According to ML-r²SCAN+rVV10, a (10-1) slab of Mg2(CH2O2P)(AlO3) [C2, monoclinic] has an ionization potential of 5.91 eV.
According to ML-r²SCAN+rVV10, the (10-11) surface of MgBeSe2 [P63/m] has an ionization potential of 6.19 eV.